Crystal; Symmetry; Theory; Remark; Result
amorphous Si94Fe6 oxynitride with 51% N; -; ML-DFT-r2SCAN; a learned potential made the glass; static dielectric constant 6.64
amorphous Ga77Sn23 oxide; -; ML-DFT-r2SCAN; a learned potential made the glass; static dielectric constant 12.3
Ca7Rh20B14; Fmmm; ML-DFT-r2SCAN; -; shear modulus 100 GPa
R-3m RbLaS2(0001) on R-3m Sb(0001); -; ML-r2SCAN+rVV10; this method failed a lab check; work of separation 0.20 J/m²
K₀.₅Na₀.₅TaO₃–Sr₀.₅Pb₀.₅TiO₃ heterointerface, pseudomorphic on SrHf₀.₅Ge₀.₅O₃(001); -; an ML model of a dielectric-dependent hybrid+SOC; this method failed a lab check; electron barrier from the first layer into the second -0.19 eV
Ca₇Mg₃Pd₈ (331); Cmmm; ML-RPBE; -; adsorption energy of H by RPBE -0.42 eV
In₀.₅Ga₀.₅As–Al₀.₃₁₂₅Ga₀.₆₈₇₅Sb heterointerface, pseudomorphic on InP(001); -; ML-HSE06+SOC; this method failed a lab check; hole barrier from the first layer into the second -0.71 eV
ZrTiSiHfOx glass (Zr:Ti:Si:Hf = 51:21:18:10); -; ML-r2SCAN with HSE06's shift; "a learned potential made the glass; this method failed a lab check"; estimated Tauc gap 4.47 eV
Au₃Mn; P6̄m2; ML-DFT-r2SCAN; -; bulk modulus 135 GPa
K₄Ge₂O₆S₂·3H₂O; C2/c; ML-DFT-r2SCAN; -; mean electron effective mass 0.54 m_e
Ta₀.₅₇Ti₀.₂₉Hf₀.₁₄Ox glass; -; ML-r2SCAN+rVV10; a learned potential made the glass; density 6.97 g/cm³
ordered K₀.₅Li₀.₅HS₂O₇; P2₁/c; ML-DFT-r2SCAN; -; static dielectric constant 5.02